Estimates, from a fitted model

ML-estimated thermal conductivity [W/mK]:
Nd2Ge2O7 | 2.21
Li2Se4SnSr | 1.42
Dy2Te2O7 | 1.84
SrAl4Se7 | 0.86
Ca3N4W | 5.2
F-43m B0.97Ga0.03P | 188
Ti0.88Nb0.12Se2 | 2.79
Cd2P2Yb | 3.32
Br9Cs3In2 | 0.444
BiKZn | 2.11
LiY0.83Lu0.17F4 | 4.60
LiBiCd | 2.51
GaSb0.55P0.45 | 9.3
K2Rb2Zn7Sb2As4 | 1.20
Ca3Ge5O16Sm2 | 2.42
C3Ho2N6 | 5.2
Cd0.03Zn0.97Te | 7.5
CsFe2Br5 | 0.76
CsEuO2 | 2.56
CdMoO6Sr2 | 2.12
O25P6Sn5 | 7.7
Mn2O6RbSb | 2.73
FeGdSb | 4.21
Cs2F12LuPtY | 0.84